Learned estimates of DFT results for possibly hypothetical materials (not simulated directly)

Calculations on LiVO(SO₄)₂ (space group P2₁2₁2₁, orthorhombic) with ML-hybrid DFT (HSE06) yield a predicted bandgap of 3.00 eV.
Calculations on Na₁₂Pd₆Pt₃S₈O₁₆ (space group R3̄m, rhombohedral) with ML-hybrid DFT (HSE06) yield a predicted bandgap of 2.05 eV.
With ML-hybrid DFT (HSE06), we obtain for Lu₂Sc₆Te₉O₃ (space group P2/c, monoclinic) a predicted bandgap of 0.88 eV.
With ML-hybrid DFT (HSE06), we obtain for C₁₆H₂₆N₂S₂ (space group P1̄, triclinic) a predicted bandgap of 4.25 eV.